Values estimated by a neural network.

According to ML-r2SCAN, monoclinic Zn2ZrSiP4 (C2/c) has an ε(0) of 20.0.

At the ML-r2SCAN level, cubic Cd4Mg3Pd3O12Se (P-43n) shows an ε(0) of 9.8.

According to ML-r2SCAN, orthorhombic BaAl4S7 (Pmn21) has an ε(0) of 11.8.

According to ML-r2SCAN, orthorhombic CaMg2MoN4 (Pmn21) has an ε(0) of 10.3.

At the ML-r2SCAN and r2SCAN+rVV10 level, MgZnSe2 (R3m) shows an ε(0) of 8.0.

At the ML-r2SCAN and HSE06 level, trigonal Gd3Al5O12 (P-3m1) shows an ε(0) of 12.5.

According to ML-r2SCAN, trigonal LaIn5(BO3)6 (P-3) has an ε(0) of 11.6.

At the ML-r2SCAN level, BaLaGe4N7 (R-3m) shows an ε(0) of 18.9.

According to ML-r2SCANh, 1:2 ordered perovskite Ba3ZnTa2O9 has an ε(0) of 36.3.

According to ML-HSEsol, monoclinic LiSrYS3 (C2/m) has an ε(0) of 14.3.

At the ML-r2SCAN level, Sr4YO(BO3)3 (Cm) shows an ε(0) of 10.6.

According to ML-r2SCAN+U and HSE06, orthorhombic K3FeCo5O12 (Fmm2) has an ε(0) of 8.7.

At the ML-r2SCAN level, orthorhombic Al6In4Fe8O27 (Fdd2) shows an ε(0) of 15.3.

According to ML-r2SCAN, monoclinic CaMoS4 (C2/m) has an ε(0) of 8.8.

According to ML-r2SCAN, rhombohedral Li3YTeS2 (R-3) has an ε(0) of 11.1.

At the ML-r2SCANh level, InAl2N3 (Cc) shows an ε(0) of 9.0.

At the ML-PBEsol+U level, triclinic SrZn2Co8NiO20 (P-1) shows an ε(0) of 14.3.

At the ML-r2SCAN+U, with HSE06's ε∞ level, monoclinic La2Gd2Ba2RuO10 (P21/c) shows an ε(0) of 28.3.

At the ML-r2SCAN and HSE06 level, MgNiF4 (Pa-3) shows an ε(0) of 5.50.

At the ML-r2SCAN level, SrSiF6 (Fm-3m) shows an ε(0) of 4.25.

At the ML-r2SCAN and r2SCAN+rVV10 level, monoclinic CH4CaTe3 (P21/c) shows an ε(0) of 11.3.

According to ML-r2SCAN, triclinic Ca4AgCuO6 (P1) has an ε(0) of 17.1.

At the ML-r2SCAN+U and HSE06 level, triclinic CrGaFeN2O2 (P1) shows an ε(0) of 17.3.

According to ML-r2SCAN, ZnTiTeO6 (P321) has an ε(0) of 20.7.